Predictions of a model fitted to DFT for known or invented materials:

Within ML-r2SCAN meta-GGA, a-Co69B26Al5 (remark: a learned potential made the glass) is found to have a mass density (ρ) of 7.86 g/cc. Within ML-r2SCAN+rVV10, the dilute limit of Rh doping in P (Cmce, orthorhombic) is found to have an impurity solution energy relative to its pure element of 0.17 eV.